Surrogate-model predictions for possibly hypothetical materials:

Task: estimate the ML-DFT (PBEsol) result for Mg₂RhSb₃O₁₀(OLi)₂ [P1̄].
Answer: rigidity modulus 67 GPa

Task: estimate the ML-DD-RSH-CAM result for nitrogen replacing carbon in Al₄CO₄ [Cmc2₁] (remark: further charges may be stable).
Answer: E(-/0) - E_VBM 6.3 eV

Task: estimate the ML-r2SCAN meta-GGA result for NdOsPt [P-62m].
Answer: room-temperature resistivity 62 uOhm cm

Q: What does ML-r2SCAN with HSE06 band edges give for a W contact to O-terminated diamond (111) (remark: this method failed a lab check)?
A: The ΦBn is 3.2 eV.

Q: What does ML-r2SCAN meta-GGA give for Ba₃YSn₂O₉ [P3̄m1] (remark: without LO-TO splitting)?
A: The highest Γ-point phonon frequency is 719 cm⁻¹.

Q: What does ML-r2SCAN meta-GGA give for CeYCu2O2S2 [C2/m]?
A: The hole eff. mass is 25 m0.

Task: estimate the ML-HSE06 hybrid DFT result for Ba₅Sb₃Cl [P6₃].
Answer: predicted VBM–CBM gap 1.3 eV

Q: What does ML-r2SCAN meta-GGA give for Ti₂RhSn [P4/mmm]?
A: The predicted VBM–CBM gap is 0.0 eV.

Task: estimate the ML-r2SCAN meta-GGA result for Fe₅Si₄ [Cmme].
Answer: bulk modulus B0 183 GPa

Q: What does ML-r2SCAN meta-GGA give for a-ZrO₂ with a crystalline Mo₃WN₄ overlayer (remark: a learned potential made the glass)?
A: The unrelaxed interfacial separation energy per unit area is 2.4 J/m2.

Q: What does ML-r2SCAN meta-GGA give for Cu6TaNbSe8 [P-4m2] (at 300 K)?
A: The isotopically pure lattice thermal conductivity is 5 W/mK.

Q: What does ML-HSE06+SOC give for Si0.15625Ge0.84375/Si0.75Ge0.25 on Ge(110) (remark: this method failed a lab check)?
A: The valence-band edge of Si₀.₁₅₆₂₅Ge₀.₈₄₃₇₅ above that of Si₀.₇₅Ge₀.₂₅ is 0.3 eV.

Q: What does ML-r2SCAN meta-GGA give for Ti12TcGe15IrRu15 [P1]?
A: The predicted VBM–CBM gap is 0.0 eV.

Task: estimate the ML-r2SCAN meta-GGA result for amorphous C25Si36H39 at 2.109 g/cm³ (remark: a learned potential made the glass).
Answer: low-frequency dielectric constant 7.3

Q: What does an ML model of a learned potential give for amorphous Ge₁₉Sb₃₀Se₂₃Te₂₈?
A: The ρ is 5.5 g cm⁻³.

Task: estimate the ML-r2SCAN+rVV10 result for amorphous Zr62C29K9 oxide (remark: a learned potential made the glass).
Answer: modulus of elasticity in tension 91 GPa

Task: estimate the ML-r2SCAN+rVV10 with HSE06 band edges result for TiN (001)/GaPO₄ (011̄2).
Answer: ΦBn 1.8 eV

Task: estimate the ML-DD-RSH-CAM result for Li on Cd's site in CdTi2O5 [C2/c] (remark: further charges may be stable).
Answer: E(-/0) - E_VBM 1.4 eV

Task: estimate the ML-r2SCAN meta-GGA result for BaBe2S3 [Cmcm].
Answer: predicted VBM–CBM gap 2.7 eV

Task: estimate the ML model of the study of adsorption in HSE06+D4 (starting from r2SCAN's structures) result for a Ca₂Pd₆Si(011̄2) slab [R3̄m].
Answer: E_ads(S) from HSE06+D4 -2.1 eV

Task: estimate the ML-r2SCAN meta-GGA result for a NaCaBiWO₆(100) slab [Pna2₁].
Answer: ionisation energy 6.7 eV

Task: estimate the ML-DFT (PBEsol) result for Zr₂ThSe [R3̄m].
Answer: room-temperature resistivity 45 uOhm cm

Q: What does ML-r2SCAN+rVV10 give for I4̄2m Cu₂HgGeS₄ (110) on a Pnma PbBr₂ (100) substrate (remark: this method failed a lab check)?
A: The work per unit area to separate the interface into two free surfaces is 0.4 J/m2.

Task: estimate the ML-r2SCAN+rVV10 result for C₂H₄Cl₂ [Pnma].
Answer: electron band mass 1.9 m0